Machine-learning estimates, not calculations

## m-hafnium dioxide, magnesium–tellurium complex (Mg_{Hf}–Te_{O})
ML-estimated HSE06 results
complex binding energy (Fermi level at the host's own trapped hole's level, > 0 is attractive): 2.56 eV

## wurtzite aluminum nitride (space group P6₃mc), zinc–zinc complex (Zn_{Al}–Zn_{Al})
ML-predicted HSE06 results
complex binding energy (Zn_{Al}⁰ + Zn_{Al}⁺¹ ⇌ (Zn_{Al}-Zn_{Al})⁺¹, > 0 is attractive): 0.19 eV

## monoclinic zirconium oxide (space group P2₁/c), nitrogen–zirconium complex (N_{O}–Zrᵢ)
ML-HSE06 results
complex binding energy (neutral defects, > 0 is attractive): 3.65 eV

## rutile titania, tungsten–manganese complex (W_{Ti}–Mnᵢ)
ML-predicted HSE06 results
complex binding energy (Fermi level at the host's own trapped hole's level, > 0 is attractive): -0.27 eV

## rutile germanium oxide, manganese–nitrogen complex (Mnᵢ–Nᵢ)
estimated HSE06 results
complex binding energy (Mnᵢ⁺¹ + Nᵢ⁻¹ ⇌ (Mnᵢ-Nᵢ)⁰, > 0 is attractive): 1.98 eV

## zinc-blende GaP (space group F-43m), Hf on Ga's site next to Sn on Ga's site
ML-estimated HSE06 results
complex binding energy (neutral defects, > 0 is attractive): -0.23 eV

## Si2N2O (space group Cmc21), B on Si's site next to S on N's site
surrogate HSE06 results
complex binding energy (B_{Si}⁰ + S_{N}⁺¹ ⇌ (B_{Si}-S_{N})⁺¹, > 0 is attractive): 1.04 eV

## CaF2 (space group Fm-3m), K migration by the interstitial mechanism, fluorite-type, charge +1
ML-predicted r2SCAN results
migration barrier: 2.05 eV

## HfZrO₄ (HZO) (space group Pc), aluminum–lutetium complex (Al_{Hf}–Lu_{Hf}), compositionally ordered alloy
ML-estimated HSE06 results
remark: shallow levels aren't counted
(+1/0) charge transition level above the VBM: 0.53 eV

## zinc-blende cadmium telluride (space group F4̄3m), Pᵢ migration, 3+ charge state
estimated HSE06 results
migration barrier: 1.25 eV

## zinc-blende silicon carbide, selenium–vacancy complex (Se_{C}–V_{C})
ML-HSE06 results
remark: shallow levels aren't counted
(+1/0) charge transition level above the VBM: 2.21 eV

## zinc-blende aluminum arsenide, lithium–chlorine complex (Li_{Al}–Clᵢ)
ML-predicted HSE06 results
complex binding energy (Li_{Al}⁻¹ + Clᵢ⁺¹ ⇌ (Li_{Al}-Clᵢ)⁰, > 0 is attractive): 1.22 eV

## CuAu-I ordered InGaAs₂ (space group P4̄m2), yttrium–fluorine complex (Y_{In}–Fᵢ), compositionally ordered alloy
estimated HSE06 results
complex binding energy (Y_{In}⁰ + Fᵢ⁺¹ ⇌ (Y_{In}-Fᵢ)⁺¹, > 0 is attractive): 0.33 eV

## diamond-cubic silicon (space group Fd3̄m), Crᵢ migration, neutral charge state
estimated r2SCAN results
migration barrier: 1 eV

## α-Al2O3 (space group R-3c), Na on Al's site next to Y on Al's site
estimated HSE06 results
remark: shallow levels aren't counted
(+2/+1) charge transition level above the VBM: 0.34 eV

## zinc-blende gallium antimonide (space group F4̄3m), lutetium–fluorine complex (Lu_{Ga}–Fᵢ)
ML-predicted HSE06 results
complex binding energy (neutral defects, > 0 is attractive): 0.36 eV